Surrogate-model predictions

With ML-estimated HSE, we obtain for a complex of a C-on-As substitution and interstitial N (C_As–N_i) in cubic gallium(III) arsenide (remark: shallow levels aren't counted) a transition level ε(0/−1) measured from the VBM of 0.86 eV.

Calculations on a complex of a Fe-on-Ga substitution and a Mn-on-Ga substitution (Fe_Ga–Mn_Ga) in wurtzite gallium(III) nitride with surrogate HSE (remark: shallow levels aren't counted) yield a transition level ε(+2/+1) measured from the VBM of 0.22 eV.

Calculations on a complex of a F-on-O substitution and interstitial Cu (F_O–Cu_i) in theta-aluminum oxide with estimated HSE (remark: shallow levels aren't counted) yield a transition level ε(0/−2) measured from the VBM of 6.47 eV.

Calculations on a complex of interstitial Co and interstitial vanadium in IGZO in P2/m (ordered arrangement of the alloy atoms) with ML-estimated HSE (remark: shallow levels aren't counted) yield a transition level ε(+5/+4) measured from the VBM of 1.22 eV.

With ML-HSE, we obtain for a complex of an As-on-In substitution and a vacancy on the P sublattice (As_In–V_P) in zinc blende indium(III) phosphide (remark: shallow levels aren't counted) a transition level ε(0/−1) measured from the VBM of 1.22 eV.

With ML-HSE, we obtain for a complex of a Cu-on-Zr substitution and an Y-on-Hf substitution (Cu_Zr–Y_Hf) in HZO in Pc (ordered arrangement of the alloy atoms) (remark: shallow levels aren't counted) a transition level ε(−1/−2) measured from the VBM of 1.39 eV.

With ML-predicted HSE, we obtain for a complex of a monovacancy and interstitial Na (V_Si–Na_i) in diamond cubic silicon in Fd-3m (remark: shallow levels aren't counted) a transition level ε(0/−1) measured from the VBM of 0.69 eV.

With surrogate HSE, we obtain for Be on W's site next to Cl on Se's site in 2H-WSe2 in P63/mmc (remark: shallow levels aren't counted) a transition level ε(−2/−3) measured from the VBM of 1.31 eV.

Calculations on a complex of a Ca-on-Hf substitution and a P-on-Hf substitution (Ca_Hf–P_Hf) in monoclinic hafnia with surrogate HSE (remark: shallow levels aren't counted) yield a transition level ε(−1/−3) measured from the VBM of 4.51 eV.

With ML-predicted HSE, we obtain for a complex of a substitutional O impurity and interstitial Co (O_C–Co_i) in diamond (carbon) (remark: shallow levels aren't counted) a transition level ε(0/−1) measured from the VBM of 3.16 eV.

Calculations on a complex of a Mg-on-Zn substitution and a P-on-S substitution (Mg_Zn–P_S) in zinc blende ZnS with ML-predicted HSE (remark: shallow levels aren't counted) yield a transition level ε(+1/0) measured from the VBM of 0.53 eV.

With estimated HSE, we obtain for a complex of a substitutional Ag impurity and interstitial F (Ag_Ge–F_i) in alpha-germanium (remark: shallow levels aren't counted) a transition level ε(+1/0) measured from the VBM of 0 eV.

With ML-predicted HSE, we obtain for Ti on Hf's site next to interstitial Ni in HfSiO4 in I41/amd (remark: shallow levels aren't counted) a transition level ε(−1/−2) measured from the VBM of 6.12 eV.

Calculations on a complex of a vacancy on the Mo sublattice and interstitial Fe (V_Mo–Fe_i) in molybdenite (molybdenum disulphide) in P6_3/mmc with ML-HSE (remark: shallow levels aren't counted) yield a transition level ε(+1/0) measured from the VBM of 0.14 eV.

Calculations on a complex of a Bi-on-Si substitution and a C self-interstitial (Bi_Si–C_i) in 4H-silicon carbide in P6_3mc with ML-predicted HSE (remark: shallow levels aren't counted) yield a transition level ε(+2/+1) measured from the VBM of 0.98 eV.

Calculations on Ga on Ti's site next to Zr on Ti's site in rutile TiO2 in P42/mnm with surrogate HSE (remark: shallow levels aren't counted) yield a transition level ε(+1/0) measured from the VBM of 0.3 eV.